Machine-learning estimates, not calculations

{"formula": "HfZrO4", "sg": "Pc", "case": "Ag on Hf's site next to La on Hf's site, an ordered alloy", "xc": "surrogate HSE06", "remark": "shallow levels aren't counted", "trap level Et − Ev (-1/-2) [eV]": 1.17}
{"formula": "C", "sg": "Fd-3m", "case": "interstitial K next to interstitial Mn", "xc": "ML-estimated HSE06", "remark": "shallow levels aren't counted", "trap level Et − Ev (+3/+2) [eV]": 0.97}
{"formula": "alpha-GaN", "case": "Al_Ga-Si_N associate", "xc": "ML-HSE06", "remark": "shallow levels aren't counted", "trap level Et − Ev (+5/+3) [eV]": 0.17}
{"formula": "Si-I", "case": "Ag_Si-Bi_Si associate", "xc": "ML-HSE06", "remark": "shallow levels aren't counted", "trap level Et − Ev (+1/0) [eV]": 0.33}
{"formula": "4H-SiC", "sg": "P6_3mc", "case": "pair made of a beryllium substitutional on silicon and a vanadium substitutional on carbon", "xc": "ML-predicted HSE06", "remark": "shallow levels aren't counted", "trap level Et − Ev (0/-1) [eV]": 1.3}
{"formula": "wurtzite BeO", "sg": "P63mc", "case": "Ba on Be's site next to Lu on Be's site", "xc": "ML-predicted HSE06", "remark": "shallow levels aren't counted", "trap level Et − Ev (+1/-1) [eV]": 7.81}
{"formula": "α-quartz SiO2", "case": "F_O-Cu_i associate", "xc": "ML-HSE06", "remark": "shallow levels aren't counted", "trap level Et − Ev (+2/0) [eV]": 3.35}
{"formula": "sapphire (Al2O3)", "case": "C_Al-Si_O associate", "xc": "estimated HSE06", "remark": "shallow levels aren't counted", "trap level Et − Ev (+3/+1) [eV]": 3.08}
{"formula": "baddeleyite-type HfO2", "case": "Te_O-v_Hf associate", "xc": "ML-predicted HSE06", "remark": "shallow levels aren't counted", "trap level Et − Ev (+2/0) [eV]": 2.46}
{"formula": "zinc blende ZnS", "sg": "F-43m", "case": "Ga_Zn-O_S associate", "xc": "ML-predicted HSE06", "remark": "shallow levels aren't counted", "trap level Et − Ev (+1/-1) [eV]": 2.9}
{"formula": "bixbyite In2O3", "case": "F_i-K_i associate", "xc": "ML-HSE06", "remark": "shallow levels aren't counted", "trap level Et − Ev (+1/0) [eV]": 0.58}
{"formula": "zinc-blende GaP", "sg": "F-43m", "case": "interstitial Cu next to interstitial Fe", "xc": "ML-HSE06", "remark": "shallow levels aren't counted", "trap level Et − Ev (+2/+1) [eV]": 0.72}